Predictions of a model fitted to DFT for known or invented materials (not first-principles results)

[ML-r2SCAN+rVV10] Ca3Pd2Sb4 [C2/m]: plasma frequency = 2.77 eV
[ML-r²SCAN] Ba3Nb3V2O13 [P1]: plasma frequency = 1.28 eV
[ML-r²SCAN] Zr6ZnSn [P-6m2]: plasma frequency = 2.38 eV
[ML-r²SCAN] NiPt6Zn [P4/mmm]: plasma frequency = 5.19 eV
[ML-r²SCAN] SrZr3Cu2SiP4 [R3m]: plasma frequency = 2.81 eV
[ML-r²SCAN] WFe4Ga3 [P4/mmm]: plasma frequency = 2.64 eV
[ML-r²SCAN] Ag7Zn2Ga2 [Imm2]: plasma frequency = 6.41 eV
[ML-r²SCAN] SrAu10Ga2 [Fmmm]: plasma frequency = 4.93 eV
[ML-r²SCAN] PtAsBi [F-43m]: plasma frequency = 2.85 eV
[ML-r2SCAN+U] LiIn6O13 [Pbam]: plasma frequency = 0.77 eV
[ML-r²SCAN] Ba3PdAl4 [Pmmn]: plasma frequency = 2.09 eV
[ML-r²SCAN] Mn8AlFe7W8 [Pmm2]: plasma frequency = 2.06 eV
[ML-r²SCAN] Sc3Ir2Cu [P4/mmm]: plasma frequency = 4.50 eV
[ML-r²SCAN] Sc3Ba4In2 [C2/m]: plasma frequency = 1.41 eV
[ML-r²SCAN] TaNb14Ru [Cmmm]: plasma frequency = 6.40 eV
[ML-r²SCAN] ScMn2CP [Cmcm]: plasma frequency = 1.86 eV